Estimates, from a fitted model

ML-estimated phonon thermal conductivity [W/mK]:
CeOs13, 13.5
YbMn2P2, 6.3
Ca5Al1.85Ga0.15Sb6, 1.25
Ag2BaPd2 (Pnma, No. 62), 1.60
MgTi(NiBi)2, 2.90
GeK2Se4Zn, 0.94
CsLuSe3Zn, 1.26
Ge0.41Sn0.59Bi2Te4, 0.436
MgTi(SSb)2 (F-43m), 2.68
CrLiSe2, 2.03
Cu9Gd2Mg3P7, 1.86
SrAg2Pd2, 2.29
InN3Zn3, 8.8
BiP, 3.56
As2DyZn2, 3.81
Mg2Sb2Zr, 3.09
As2Cu7Ni3Rh2, 2.51
Bi2Mg2Sc (P-3m1, No. 164), 3.56
Er0.2Ce0.8Te1.95, 1.49
RuGe0.23Sb2Te0.77, 1.47
ZrCoBi0.96Zn0.04, 7.1
Ni4Sb11.27Sn0.73, 2.26
GeTe7Tl4, 0.397
PtSb3, 4.81